Machine-learning estimates, not calculations

compound  method  remark  work of separation [J/m²]
Pm-3m TbMg(100) on Fm-3m NdS(100)  ML-r²SCAN+rVV10  -  1.5
Pm-3m NiAl(110) on Cmcm NiB(010)  ML-r²SCAN+rVV10  -  3.1
NbRh3(111) (Pm-3m)/CoAl(110) (Pm-3m) interface  ML-r²SCAN+rVV10  -  4.6
K(110)/Sn-terminated Ti2SnC(0001)  ML-r²SCAN+rVV10  this method has passed no lab check, and failed one on pairs that react  1.3
P63/mmc Ru(10-10) on Immm RbO(011)  ML-r²SCAN+rVV10  this method failed a lab check: work of separation  0.7
FeRh(110) (Pm-3m)/CdGeAs2(101) (I-42d) interface  ML-r²SCAN+rVV10  this method failed a lab check: work of separation  1.7
CdS(10-10) (P6_3mc)/AgI(100) (F-43m) interface  ML-r²SCAN+rVV10  -  0.4
YSi2(10-10) (P6/mmm)/YbHg(100) (Pm-3m) interface  ML-r²SCAN+rVV10  -  2.2